Surrogate-model predictions

formula  functional  remark  W_sep [J/m^2]
ScPt (111) on CrSb (0001)  ML-estimated r2SCAN+rVV10  -  2.1
Pd(001) on LaScO3(010) (orthorhombic perovskite structure)  ML-estimated r2SCAN+rVV10  this method failed a lab check: a work of adhesion's change between two substrates  1.52
Fm-3m Pd(111) on R-3m RbLaS2(0001)  ML-estimated r2SCAN+rVV10  this method failed a lab check: work of separation  0.35
YB6 (111) covered by Ca (111)  ML-estimated r2SCAN+rVV10  this method has passed no lab check, and failed one on pairs that react  1.7
LaCu2 (0001) on Ta2GaC (0001)  ML-estimated r2SCAN+rVV10  -  3.9
Pm-3m ZrRu(110) on Pnma Ni2Si(101)  ML-estimated r2SCAN+rVV10  -  4.2
Pnma GdScO3(100) on Fm-3m Mg2Si(110)  ML-estimated r2SCAN+rVV10  -  1.22
Mo2N (101) covered by Pd (111)  ML-estimated r2SCAN+rVV10  this method has passed no lab check, and failed one on pairs that react  3.69
cubic CdSe (110) on t-HfO2 (100)  ML-estimated r2SCAN+rVV10  -  0.73
Fm-3m ThGe(100) on P-3m1 MgBe2N2(0001)  ML-estimated r2SCAN+rVV10  this method failed a lab check: work of separation  0.68
Fe (100) on HfN (100)  ML-estimated r2SCAN+rVV10  -  2.81
Ru (0001) on V2O5 (001)  ML-estimated r2SCAN+rVV10  this method failed a lab check: work of separation  1.3
I4/mcm CuAl2(110) on P-6m2 MoC(11-20)  ML-estimated r2SCAN+rVV10  -  3.42
Ag3PS4 (100) on Ba2ZrO4 (001)  ML-estimated r2SCAN+rVV10  -  0.81
LaTaO4 (001) on CaTiO3 (100)  ML-estimated r2SCAN+rVV10  -  1.18
P63/mmc Ta2AlC(0001) on Fd-3m YPt2(110)  ML-estimated r2SCAN+rVV10  -  4.54
P42/mnm Ti2N(210) on R-3 ScCl3(0001)  ML-estimated r2SCAN+rVV10  this method failed a lab check: work of separation  0.78
Fm-3m VH2(110) on I222 Ag2BaSnSe4(001)  ML-estimated r2SCAN+rVV10  this method failed a lab check: work of separation  1.17
IrGe (101) on TiSi2 (001) [Cmcm]  ML-estimated r2SCAN+rVV10  -  3.28
Al (110) on Ca (110)  ML-estimated r2SCAN+rVV10  -  1.74
P21/m TaSe3(001) on C2/m Pt3Si(11-1)  ML-estimated r2SCAN+rVV10  -  1.32
TmMg (100) on Ba2ZnO3 (001)  ML-estimated r2SCAN+rVV10  this method failed a lab check: work of separation  1.54
LaRu2 (110) on Ti2AlC (0001)  ML-estimated r2SCAN+rVV10  -  4.2
AuZn (111) on Ti3AlC (111)  ML-estimated r2SCAN+rVV10  -  3.21